The ML-estimated resistivity of Li5Sn3, for what it's worth, is 62 μΩ cm.
The ML-estimated resistivity of Co0.756Rh0.324Ge, for what it's worth, is 106 μΩ cm.